Surrogate-model predictions

| Formula | Symmetry | System | Theory | Remark | Result |
|---|---|---|---|---|---|
| HfO2 | Pca21 | complex of a Li_Hf substitution and silicon on the oxygen site | ML-estimated HSE06 | shallow levels aren't counted | thermodynamic charge transition level (-4/-5) from the valence band 4.3 eV |
| 4H-SiC | P63mc | substitutional Pd on the C site paired with a single Al atom replacing C at nearest-neighbour distance | estimated HSE06 | - | binding energy (positive if they attract) (between neutral defects) 1.16 eV |